| Formula | Functional | Interfacial energy [J m-2] |
|---|---|---|
| MgCu2 in contact with diamond (111) | ML-DFT-r2SCAN | 3.4 |
| TiSi in contact with Ga2AsP (001) | ML-DFT-r2SCAN | 0.8 |